Approximate values from a learned model for known or invented materials

When TiN(100) [Fm3̄m]/Ta₂O₅(100) [C2/c], lattice match 2 is calculated with ML-r2SCAN+rVV10 with HSE06 band edges (remark: this method failed a lab check), the n-type barrier height is 0.33 eV.

When Au(111) [Fm3̄m]/ZnGa₂O₄(110) [Fd3̄m] is calculated with ML-r2SCAN+rVV10 with HSE06 band edges (remark: this method failed a lab check), the n-type barrier height is 1.19 eV.

We ran ML-r2SCAN+rVV10 with HSE06 band edges on Fm-3m ScSb(100) on Pnma Sb2Se3(100) (remark: this method failed a lab check) and found that its n-type barrier height is 0.17 eV.

We ran ML-r2SCAN+rVV10 with HSE06 band edges on Ti₂InN(0001) [P6₃/mmc]/CdTe(110) [F4̄3m] (remark: this method failed a lab check) and found that its n-type barrier height is -0.16 eV.

We ran ML-r2SCAN+rVV10 with HSE06 band edges on P4/mmm MnPt(001) on Cmcm CaSO4(010) (remark: this method failed a lab check) and found that its n-type barrier height is 3.28 eV.

When HfTe₂(0001) [P3̄m1]/NaH(100) [Fm3̄m], lattice match 2 is calculated with ML-r2SCAN+rVV10 with HSE06 band edges (remark: this method failed a lab check), the n-type barrier height is 4.24 eV.

When CuAl(001) [C2/m]/Sr₃Ti₂O₇(001) [I4/mmm] is calculated with ML-r2SCAN+rVV10 with HSE06 band edges (remark: this method failed a lab check), the n-type barrier height is 0.11 eV.

We ran ML-r2SCAN+rVV10 with HSE06 band edges on TaP(103) [I4₁md]/BiCuS₂(001) [Pnma] (remark: this method failed a lab check) and found that its n-type barrier height is 0.13 eV.

When Ir₃Ge₇(100) [Im3̄m]/GaP(100) [F4̄3m] is calculated with ML-r2SCAN+rVV10 with HSE06 band edges (remark: this method failed a lab check), the n-type barrier height is 1.43 eV.

We ran ML-r2SCAN+rVV10 with HSE06 band edges on NiAs(101̄0) [P6₃/mmc]/RbI(110) [Fm3̄m] (remark: this method failed a lab check) and found that its n-type barrier height is 2.75 eV.

We ran ML-r2SCAN+rVV10 with HSE06 band edges on Ta(110) [Im3̄m]/SrMg₂Sb₂(101̄1) [P3̄m1] (remark: this method failed a lab check) and found that its n-type barrier height is 0.20 eV.

We ran ML-r2SCAN+rVV10 with HSE06 band edges on I4/mmm WSi2(110) on F-43m BeS(110) (remark: this method failed a lab check) and found that its n-type barrier height is 1.63 eV.

We ran ML-r2SCAN+rVV10 with HSE06 band edges on Fm-3m LaBi(100) on Pnma Sr3GeO(100) (remark: this method failed a lab check) and found that its n-type barrier height is 0.93 eV.

We ran ML-r2SCAN+rVV10 with HSE06 band edges on TiAl₃(001) [I4/mmm]/NiO(100) [Fm3̄m] (remark: this method failed a lab check) and found that its n-type barrier height is 2.24 eV.

We ran ML-r2SCAN+rVV10 with HSE06 band edges on P6/mmm HfB2(10-11) on Pc Ag2ZnSiO4(010) (remark: this method failed a lab check) and found that its n-type barrier height is 0.20 eV.

We ran ML-r2SCAN+rVV10 with HSE06 band edges on Al(111) [Fm3̄m]/Sr₂PdO₃(101) [Immm] (remark: this method failed a lab check) and found that its n-type barrier height is 0.43 eV.

When Hf₅Si₃(101̄0) [P6₃/mcm]/K₂MgH₄(001) [I4/mmm], lattice match 2 is calculated with ML-r2SCAN+rVV10 with HSE06 band edges (remark: this method failed a lab check), the n-type barrier height is 0.72 eV.

We ran ML-r2SCAN+rVV10 with HSE06 band edges on R-3m PdCoO2(0001) on C2/m BiSe2(100) (remark: this method failed a lab check) and found that its n-type barrier height is 0.49 eV.

When Mg(0001) [P6₃/mmc]/AgGaS₂(101) [I4̄2d] is calculated with ML-r2SCAN+rVV10 with HSE06 band edges (remark: this method failed a lab check), the n-type barrier height is 0.56 eV.

When Pt(100) [Fm3̄m]/LaAlO₃(100) [Pm3̄m], lattice match 2 is calculated with ML-r2SCAN+rVV10 with HSE06 band edges (remark: this method failed a lab check), the n-type barrier height is 2.10 eV.

We ran ML-r2SCAN+rVV10 with HSE06 band edges on Fe₂B(001) [I4/mcm]/SiGe(110) [F4̄3m] (remark: this method failed a lab check) and found that its n-type barrier height is 0.63 eV.

We ran ML-r2SCAN+rVV10 with HSE06 band edges on P21/m ZrTe3(10-1) on Pnma CaSc2O4(001) (remark: this method failed a lab check) and found that its n-type barrier height is 2.31 eV.

We ran ML-r2SCAN+rVV10 with HSE06 band edges on YRh₂(100) [Fd3̄m]/ScAlO₃(110) [Pnma] (remark: this method failed a lab check) and found that its n-type barrier height is 2.56 eV.

When P-3m1 TiSe2(0001) on P-31m CdAs2O6(10-10) is calculated with ML-r2SCAN+rVV10 with HSE06 band edges (remark: this method failed a lab check), the n-type barrier height is 0.19 eV.

We ran ML-r2SCAN+rVV10 with HSE06 band edges on TbZn(110) [Pm3̄m]/YPtSb(110) [F4̄3m], lattice match 3 (remark: this method failed a lab check; 4f levels left out) and found that its n-type barrier height is 0.64 eV.

When P63/m Nb3Te4(10-10) on I4/mmm Ca4Bi2O(001) is calculated with ML-r2SCAN+rVV10 with HSE06 band edges (remark: this method failed a lab check), the n-type barrier height is 0.75 eV.

When NiSb(101̄1) [P6₃/mmc]/La₂SiO₅(101̄) [P2₁/c] is calculated with ML-r2SCAN+rVV10 with HSE06 band edges (remark: this method failed a lab check), the n-type barrier height is 2.71 eV.

When Ni(111) [Fm3̄m]/SrSi₆N₈(110) [Imm2], lattice match 2 is calculated with ML-r2SCAN+rVV10 with HSE06 band edges (remark: this method failed a lab check), the n-type barrier height is 2.61 eV.

We ran ML-r2SCAN+rVV10 with HSE06 band edges on Pd(100) [Fm3̄m]/Sc₂S₃(001) [Fddd] (remark: this method failed a lab check) and found that its n-type barrier height is 0.45 eV.

When BaMoO₃(110) [Pm3̄m]/B₆P(011̄2) [R3̄m] is calculated with ML-r2SCAN+rVV10 with HSE06 band edges (remark: this method failed a lab check), the n-type barrier height is 1.62 eV.

When Ca(110) [Fm3̄m]/GaAs(110) [F4̄3m] is calculated with ML-r2SCAN+rVV10 with HSE06 band edges (remark: this method failed a lab check), the n-type barrier height is 0.57 eV.

When Pt₂B(0001) [P6₃/mmc]/MgB₇(011) [Imma] is calculated with ML-r2SCAN+rVV10 with HSE06 band edges (remark: this method failed a lab check), the n-type barrier height is 1.37 eV.